Approximate values from a learned model for known or invented materials.

Calculations on a F_Se center in trigonal Cu1 La1 Se2 (P3m1, trigonal) with ML-DD-RSH-CAM (remark: further charges may be stable) yield a (0/+) charge transition level above the VBM of 2.2 eV.
Calculations on a Ni_Mg center in columbite-type magnesium niobate with ML-r2SCAN with HSE06 band edges (remark: further charges may be stable) yield a (0/+) charge transition level above the VBM of 1.4 eV.
With ML-r2SCAN with HSE06 band edges, we obtain for interstitial O in As2Te2O9 (Cc) (remark: further charges may be stable) a (0/+) charge transition level above the VBM of 1.2 eV.
Calculations on a Si_Al center in cubic ordered In0.25Al0.75P (P-43m, cubic) with ML-HSE06 (remark: further charges may be stable) yield a (0/+) charge transition level above the VBM of 2.4 eV.
With ML-r2SCAN with HSE06 band edges, we obtain for a v_O center in orthorhombic Li4 O12 Pa3 V1 (Ccc2, orthorhombic) (remark: further charges may be stable) a (0/+) charge transition level above the VBM of 3.9 eV.
Calculations on Br on O's site in BaBi2B4O10 (P21/c) with ML-HSE06 (remark: further charges may be stable) yield a (0/+) charge transition level above the VBM of 3.7 eV.
With ML-DD-RSH-CAM, we obtain for a Lu_i center in monoclinic Ba1 Ge7 Lu6 O24 (P21/m, monoclinic) (remark: further charges may be stable) a (0/+) charge transition level above the VBM of 6.6 eV.
With ML-DD-RSH-CAM, we obtain for an Os_Mg center in rhombohedral magnesium orthotellurate (R-3, rhombohedral) (remark: further charges may be stable) a (0/+) charge transition level above the VBM of 5.4 eV.
Calculations on a H_i center in monoclinic O3 Se1 Ti1 (C2/m, monoclinic) with ML-HSE06 (remark: further charges may be stable) yield a (0/+) charge transition level above the VBM of 2.1 eV.
With ML-HSE06, we obtain for a Co_As center in cubic As2 O12 Pb1 Sc2 Sr3 (Pn-3m, cubic) (remark: further charges may be stable) a (0/+) charge transition level above the VBM of 0.2 eV.
With ML-DD-RSH-CAM, we obtain for a V_S center in trigonal In2 Mg3 S6 (P3m1, trigonal) (remark: further charges may be stable) a (0/+) charge transition level above the VBM of 1.4 eV.
With ML-HSE06, we obtain for a Li_i center in orthorhombic ordered Na0.75Li0.25MnO4 (C2221, orthorhombic) (remark: further charges may be stable) a (0/+) charge transition level above the VBM of 2.3 eV.
Calculations on a V_W center in rhombohedral Ge3 N6 W1 (R-3m, rhombohedral) with ML-r2SCAN with HSE06 band edges (remark: further charges may be stable) yield a (0/+) charge transition level above the VBM of 1.3 eV.
Calculations on interstitial H in AlF3 (R-3c) with ML-HSE06 (remark: further charges may be stable) yield a (0/+) charge transition level above the VBM of 7.0 eV.
With ML-HSE06, we obtain for a Ga_i center in cubic gallium(III) phosphide (F-43m, cubic) (remark: further charges may be stable) a (0/+) charge transition level above the VBM of 2.3 eV.
With ML-r2SCAN with HSE06 band edges, we obtain for a S_As center in rhombohedral As1 In1 S1 Zn1 (R3m, rhombohedral) (remark: further charges may be stable) a (0/+) charge transition level above the VBM of 1.0 eV.